According to ML-r2SCAN+rVV10, monolayer WSe2 on Pt3Sn(111) has an unrelaxed W_sep of 0.79 J m⁻².

According to ML-r2SCAN+rVV10, single-layer HfSe2 supported on In(101) has an unrelaxed W_sep of 0.48 J m⁻².

According to ML-r2SCAN+rVV10, single-layer GaS supported on VTe2 has an unrelaxed W_sep of 0.25 J m⁻².

According to ML-r2SCAN+rVV10, monolayer PtTe2 on W(110) has an unrelaxed W_sep of 1.98 J m⁻².

At the ML-r2SCAN+rVV10 level, single-layer WSe2 supported on VS2 shows an unrelaxed W_sep of 0.35 J m⁻².

According to ML-r2SCAN+rVV10, single-layer BiOBr supported on PtTe2 has an unrelaxed W_sep of 0.22 J m⁻².

At the ML-r2SCAN+rVV10 level, single-layer ZrS3 supported on Rh(110) shows an unrelaxed W_sep of 3.53 J m⁻².

At the ML-r2SCAN+rVV10 level, single-layer SnO supported on Rh(111) shows an unrelaxed W_sep of 2.33 J m⁻².

At the ML-r2SCAN+rVV10 level, single-layer PtS2 supported on Nb2CS2 shows an unrelaxed W_sep of 0.29 J m⁻².

At the ML-r2SCAN+rVV10 level, single-layer WSi2N4 supported on PtTe shows an unrelaxed W_sep of 0.30 J m⁻².

According to ML-r2SCAN+rVV10, single-layer BiOBr supported on Sb(01-12) has an unrelaxed W_sep of 0.27 J m⁻².

At the ML-r2SCAN+rVV10 level, monolayer ZrNCl on VN(100) shows an unrelaxed W_sep of 0.54 J m⁻².

At the ML-r2SCAN+rVV10 level, monolayer phosphorene on Sb(01-12) shows an unrelaxed W_sep of 0.40 J m⁻².

According to ML-r2SCAN+rVV10, single-layer GeSe supported on HfTe2 has an unrelaxed W_sep of 0.31 J m⁻².

At the ML-r2SCAN+rVV10 level, single-layer WSe2 supported on RhTe2 shows an unrelaxed W_sep of 0.32 J m⁻².

According to ML-r2SCAN+rVV10, monolayer Sb2Te3 on NiTe2 has an unrelaxed W_sep of 0.31 J m⁻².